ML-r2SCAN meta-GGA predicts that Fe1 Mg3 Pd2 Sn3 [P-62m] has a shear modulus of 33.3 GPa.
ML-r²SCAN+rVV10 with HSE06 band edges predicts that CaIr2P2(0001) [P3221] on CdAs2(100) [I4122] has a valence offset (film less substrate) of 0.66 eV.